Surrogate-model predictions

surrogate r2SCAN+rVV10 gives fcc Rh(100) on a rhombohedral NiS(02-21) substrate a work of separation of 3.17 J/m².
surrogate r2SCAN+rVV10 gives orthorhombic Ir2Si(100) on an orthorhombic Cu3Ge(001) substrate a work of separation of 3.43 J/m².
surrogate r2SCAN+rVV10 predicts that a Pd(111) coating on ZrO2-terminated cubic perovskite-structured BaZrO3(001) (remark: this method failed a lab check: a work of adhesion's change between two substrates) has a work of separation of 1.39 J/m².
surrogate r2SCAN+rVV10 gives P6/mmm VB2(10-12) on Pm-3m TiTc(110) a work of separation of 4.72 J/m².